Estimates, from a fitted model

compound | ML-estimated energy gap [eV]
Tl6Ba2H4O13, 2.16
In3CdSiAs3P2, 1.31
tetragonal HgFeAgSiO4 (I-4, tetragonal), 1.88
BaSr0.95Mg0.05Ag2As2, 0.66
monoclinic IrSiS (P2_1/c, monoclinic), 1.41
Au5Cd8ClO15, 2.12
La0.5Lu0.5H3, 2.12
Ti7.2Zr1.8O17, 3.32
Na0.4Li0.6F, 11.83
Ce4W2PdS13, 1.00
As1.98P0.02Pt, 0.53
monoclinic FeAs0.8Bi0.2S (P2_1/c, monoclinic), 0.09
Ag12V3AsS16, 1.25
orthorhombic Zn0.25Ba2Mg0.75Se3 (Pnma, orthorhombic), 2.87
HgEr2Se4, 1.30
Li0.95K0.05CdBO3, 4.18
BiOBr0.84I0.16, 2.15
Sc1.4Lu0.6S3, 2.05
Cs3Sb1.6Bi0.4Cl9, 2.84
rhombohedral Ag3As0.11Sb0.89Se3 (R3c, rhombohedral), 1.70
ScTmO3, 5.89
tetragonal Zn2GeSiP4 (I-4, tetragonal), 2.02
Y1.84In0.16O3, 5.51
CaHBr0.98Cl0.02, 5.30
ZrSe1.92S0.08, 1.12
Sr2ZnNi2S2O2, 1.25
NiZn2AlSe4, 1.83
K1.4Cs0.6OsBr6, 1.63
LiPSi2O6, 7.50
Ga1.5Tl1.55S1.45, 1.09
Mg6PrBa6P9, 1.33
HgCuAgSiTe4, 0.80